{"formula": "In3GaO6", "sg": "Ia-3", "case": "interstitial H", "xc": "an ML model of the study of a defect (r2SCAN, against HSE06's band edges)", "remark": "further charges may be stable", "defect formation energy (DFE) with EF at the center of the band gap, under defect-favoring growth conditions [eV]": -0.36}